Machine-learning estimates, not calculations

We ran estimated HSE06 on a complex of Au at a Si site and Ti in place of one C atom in 4H-SiC (space group P63mc) and found that its complex binding energy for total charge +1 is 2.4 eV.

When Cd migration by the vacancy mechanism in Ge (space group Fd-3m) (diamond-cubic, on Ge's site, paired with a vacancy of Ge, charge 0) is calculated with estimated r2SCAN, the hopping barrier for long-range diffusion is 1.28 eV.

We ran surrogate HSE06 on the Sn_Ga-Ni_i complex in wurtzite GaN (space group P63mc) (remark: shallow levels aren't counted) and found that its location of ε(+3/+2) above the valence band edge is 0.18 eV.

We ran ML-predicted HSE06 on the nearest-neighbour configuration of the O_C substitutional defect and the Ag-on-C substitution in diamond and found that its binding energy associated with Ag_C(-3) + O_C(0) → Ag_C–O_C(-3) is 4.73 eV.

When a complex of Ga substituting for N and a Sr atom occupying a Si site in β-Si3N4 is calculated with ML-HSE06, the binding energy of the -4 complex is -1.2 eV.

We ran ML-estimated HSE06 on a single Zr atom replacing Mg with a single Sb atom replacing Mg as its nearest neighbour in rock-salt MgO and found that its binding energy (Fermi level at mid-gap) is -0.54 eV.

We ran ML-HSE06 on a vacant O site as a nearest neighbour of substitutional Hf on the Zn site in zincite (ZnO) (remark: shallow levels aren't counted) and found that its transition level above valence band (+4/+2) is 0.87 eV.

We ran surrogate HSE06 on a complex of strontium at an aluminum site and interstitial nitrogen in wurtzite AlN and found that its charge-conserving binding energy for Sr_Al(-1) + N_i(0) → Sr_Al–N_i(-1) is 0.59 eV.

When a complex of Ge at a Zr site and substitutional Zn on the Zr sublattice in Hf0.5Zr0.5O2 in hafnia's polar orthorhombic form, with Hf and Zr in alternate (001) planes is calculated with surrogate HSE06, the defect-pair binding energy for Ge_Zr(0) + Zn_Zr(0) → Ge_Zr–Zn_Zr(0) is 0.65 eV.

When molybdenum migration by the interstitial mechanism in GeO2 (space group P42/mnm) (rutile, charge 0) is calculated with ML-predicted r2SCAN, the diffusion barrier is 1.66 eV.

We ran estimated HSE06 on Cd substituting for Si paired with W at a Si site in zircon (ZrSiO4) and found that its binding energy at E_F = the valence band's top is -0.32 eV.

When Li on B's site next to P on N's site in h-BN (space group P63/mmc) is calculated with ML-predicted HSE06 (remark: shallow levels aren't counted), the transition level above valence band (+2/0) is 1.92 eV.